Task: estimate the ML-r²SCAN on a learned potential's paths result for Fe migration by the interstitial mechanism in FeRuSb6 (C2/m) (path: the easiest).
Answer: migration barrier 1.3 eV

Q: What does ML-r²SCAN on a learned potential's paths give for Ga migration by the vacancy mechanism in Y3VGaC3 (Pma2) (path: the easiest)?
A: The migration barrier is 1.3 eV.

Task: estimate the ML-r²SCAN on a learned potential's paths result for O vacancy migration in LuAgO₂ (P3̄m1) (ion charge: 1, path: the easiest).
Answer: migration barrier 1.2 eV

Task: estimate the ML-HSE06 on a learned potential's paths result for Sr vacancy migration in BaSrLa₄Se₄O₄ (P2₁/c) (ion charge: 2, path: the easiest).
Answer: migration barrier 1.7 eV

Q: What does ML-r²SCAN on a learned potential's paths give for interstitial Ga diffusion in InNiGa (P6̄2m) (path: the easiest)?
A: The migration barrier is 0.3 eV.

Q: What does ML-HSE06 on a learned potential's paths give for La vacancy migration in LaYO₃ (P6₃cm) (ion charge: 3, path: the easiest)?
A: The migration barrier is 2.4 eV.

Q: What does ML-r²SCAN on a learned potential's paths give for La vacancy migration in La₂O₃ (P4̄2₁c) (ion charge: 3, path: the easiest)?
A: The migration barrier is 1.8 eV.

Q: What does ML-r²SCAN on a learned potential's paths give for Sr vacancy migration in Sr₃Sc₂ (R3̄) (path: the easiest)?
A: The migration barrier is 0.4 eV.

Task: estimate the ML-r²SCAN+U on a learned potential's paths result for Ba vacancy migration in Ba₅Co₂As₄P₂WO₂₄ (P1̄) (ion charge: 2, path: the easiest).
Answer: migration barrier 1.4 eV

Task: estimate the ML-r²SCAN+U on a learned potential's paths result for Ba migration by the vacancy mechanism in Ba3V2O7 (I4/mmm) (charge: 2, path: the easiest).
Answer: migration barrier 2.3 eV

Q: What does ML-r²SCAN on a learned potential's paths give for O vacancy migration in BaOsO₅ (Imm2) (ion charge: -2, path: the easiest)?
A: The migration barrier is 0.8 eV.

Q: What does ML-HSE06 on a learned potential's paths give for Mg migration by the interstitial mechanism in MgHfO3 (R3c) (charge: 2, path: the easiest)?
A: The migration barrier is 2.2 eV.